Surrogate-model predictions

We ran ML-HSE06 on La on Al's site next to Si on Al's site in wurtzite AlN in P63mc and found that its binding energy (positive if they attract) (between neutral defects) is 0.49 eV.